Learned estimates of DFT results for known or invented materials:

ML-DFT (r2SCAN) run on Ba2PN3 [C2/c, monoclinic] finished: v_t = 2.61 km s⁻¹
ML-DFT (r2SCAN) run on NaAlSi2 [P-3m1] finished: v_t = 3.84 km s⁻¹
ML-DFT (r2SCAN) run on Ti4GaSnC2 [P-6m2] finished: v_t = 4.38 km s⁻¹
ML-DFT (r2SCAN) run on nickel aluminum silicide Ni8Al2Si [P4/mmm, tetragonal] finished: v_t = 3.55 km s⁻¹
ML-DFT (r2SCAN) run on intermetallic Sr3Nb3Ga4Co9 [R3m, rhombohedral] finished: v_t = 2.63 km s⁻¹
ML-DFT (r2SCAN) run on calcium zinc indium silicide Ca4Zn3In2Si9 [Fmmm, orthorhombic] finished: v_t = 3.06 km s⁻¹
ML-DFT (r2SCAN) run on intermetallic NbIr4Al [F-43m, cubic] finished: v_t = 2.77 km s⁻¹
ML-DFT (r2SCAN) run on Al4Cu5Ni4BW2 [Amm2, orthorhombic] finished: v_t = 3.03 km s⁻¹
ML-DFT (r2SCAN) run on intermetallic Y3InZn2 [P4/mmm, tetragonal] finished: v_t = 2.50 km s⁻¹
ML-r2SCAN+rVV10 run on C11H20N2O3 [P1, triclinic] finished: v_t = 2.17 km s⁻¹
ML-r2SCAN+rVV10 run on NdAg3Ge3Se3S3 [P21/c, monoclinic] finished: v_t = 1.82 km s⁻¹
ML-DFT (r2SCAN) run on intermetallic HfY5In4 [P4/mmm, tetragonal] finished: v_t = 2.09 km s⁻¹